Output of a DFT surrogate for known or invented materials.

At the ML model of a learned potential level, a-Si–Y–Sc–O–N (20.1 at.% Si, 14.3 at.% Y, 4.3 at.% Sc, 47.8 at.% O and 13.5 at.% N) shows a mass density (ρ) of 3.79 g/cc.

At the ML model of a learned potential level, amorphous Al58Sr22Sb20 oxide shows a mass density (ρ) of 3.67 g/cc.

At the ML model of a learned potential level, a-GaGeSbSe (atomic ratio Ga:Ge:Sb:Se = 13:11:28:48) shows a mass density (ρ) of 5.16 g/cc.

At the ML model of a learned potential level, amorphous Ge10Se90 shows a mass density (ρ) of 4.02 g/cc.

According to an ML model of a learned potential, amorphous As20Se64S16 has a mass density (ρ) of 3.84 g/cc.

According to an ML model of a learned potential, amorphous As73Al16Ta11 oxide has a mass density (ρ) of 3.85 g/cc.

According to an ML model of a learned potential, a-Si–Al–Ti–O–N (26.6 at.% Si, 6 at.% Al, 2.8 at.% Ti, 58.1 at.% O and 6.5 at.% N) has a mass density (ρ) of 2.40 g/cc.

At the ML model of a learned potential level, a-Si–Y–Sc–Al–O (18.2 at.% Si, 12 at.% Y, 4.4 at.% Sc, 1.8 at.% Al and 63.6 at.% O) shows a mass density (ρ) of 3.50 g/cc.

At the ML model of a learned potential level, a-GaGeAsSe (atomic ratio Ga:Ge:As:Se = 10:30:19:41) shows a mass density (ρ) of 4.69 g/cc.

At the ML model of a learned potential level, amorphous As26Sb18Ge8Te37Se11 shows a mass density (ρ) of 5.36 g/cc.

According to an ML model of a learned potential, a-Si–Mg–O–N (23.7 at.% Si, 17.9 at.% Mg, 45 at.% O and 13.4 at.% N) has a mass density (ρ) of 2.72 g/cc.

At the ML model of a learned potential level, a-Si–Sr–La–O–N (27.5 at.% Si, 6.7 at.% Sr, 3 at.% La, 55.9 at.% O and 6.9 at.% N) shows a mass density (ρ) of 3.14 g/cc.

At the ML model of a learned potential level, a-Si–Al–Y–O–N (18.8 at.% Si, 12.5 at.% Al, 7.8 at.% Y, 46.2 at.% O and 14.6 at.% N) shows a mass density (ρ) of 3.30 g/cc.

According to an ML model of a learned potential, a-GaGeAsS (atomic ratio Ga:Ge:As:S = 16:10:20:54) has a mass density (ρ) of 3.31 g/cc.

At the ML model of a learned potential level, amorphous Sb55Mg30Al15 oxide shows a mass density (ρ) of 4.13 g/cc.

At the ML model of a learned potential level, a-Si–Mg–Al–O (26.6 at.% Si, 6.5 at.% Mg, 2.9 at.% Al and 64 at.% O) shows a mass density (ρ) of 2.33 g/cc.